Output of a DFT surrogate for materials that may not exist (not calculations)

Re(0001) deposited on Mo-terminated Mo₂B(001)
functional: ML-r²SCAN+rVV10
equilibrium interface separation deq: 2.2 Å

Mo(110) deposited on ThO₂(110)
functional: ML-r²SCAN+rVV10
equilibrium interface separation deq: 2.2 Å

Al(001) on TiN(001) (rock salt structure)
functional: ML-r²SCAN+rVV10
equilibrium interface separation deq: 2.3 Å

Tl(0001) on Al2SiO5(101) (andalusite structure)
functional: ML-r²SCAN+rVV10
equilibrium interface separation deq: 2.2 Å

Os(0001) deposited on YF₃(010)
functional: ML-r²SCAN+rVV10
equilibrium interface separation deq: 2.3 Å

In(101) deposited on BaO-terminated BaTiO₃(001)
functional: ML-r²SCAN+rVV10
equilibrium interface separation deq: 3.0 Å

Ce(001) deposited on TiSi(210)
functional: ML-r²SCAN+rVV10
equilibrium interface separation deq: 2.1 Å

Sb(0001) deposited on LaInO₃(100)
functional: ML-r²SCAN+rVV10
equilibrium interface separation deq: 2.1 Å

Pd(111) deposited on Mo₂C(101)
functional: ML-r²SCAN+rVV10
equilibrium interface separation deq: 1.9 Å

Pt(111) deposited on VC(001)
functional: ML-r²SCAN+rVV10
equilibrium interface separation deq: 2.0 Å

Sr(111) deposited on YF₃(001)
functional: ML-r²SCAN+rVV10
equilibrium interface separation deq: 1.8 Å

Ir(111) deposited on zinc blende-structured SiC(110)
functional: ML-r²SCAN+rVV10
equilibrium interface separation deq: 2.0 Å

Pd(111) deposited on Sc-terminated ScB₂(11−21)
functional: ML-r²SCAN+rVV10
equilibrium interface separation deq: 1.6 Å

Zn(0001) deposited on LaInO₃(100)
functional: ML-r²SCAN+rVV10
equilibrium interface separation deq: 2.2 Å

Ir(111) on Si-ended V3Si(111) (A15 structure)
functional: ML-r²SCAN+rVV10
equilibrium interface separation deq: 1.6 Å

Co(0001) deposited on Ta₃N₅(110)
functional: ML-r²SCAN+rVV10
equilibrium interface separation deq: 1.5 Å

Rh(111) deposited on Mo-terminated Mo₂B(001)
functional: ML-r²SCAN+rVV10
equilibrium interface separation deq: 2.2 Å

Sc(0001) deposited on MgAl₂O₄(001)
functional: ML-r²SCAN+rVV10
equilibrium interface separation deq: 2.0 Å

Ga(010) deposited on corundum-structured Al₂O₃(11−20)
functional: ML-r²SCAN+rVV10
equilibrium interface separation deq: 1.7 Å

Ir(111) on NaTaO3(010) (orthorhombic perovskite structure)
functional: ML-r²SCAN+rVV10
equilibrium interface separation deq: 2.3 Å

NiAl(110) deposited on MgAl₂O₄(001)
functional: ML-r²SCAN+rVV10
equilibrium interface separation deq: 2.4 Å

Tl(0001) deposited on α-silicon nitride-structured Si₃N₄(10−10)
functional: ML-r²SCAN+rVV10
equilibrium interface separation deq: 2.2 Å

Sb(0001) deposited on C-terminated W₂C(110)
functional: ML-r²SCAN+rVV10
equilibrium interface separation deq: 2.2 Å

Cu(001) deposited on Hf-terminated HfB₂(0001)
functional: ML-r²SCAN+rVV10
equilibrium interface separation deq: 2.2 Å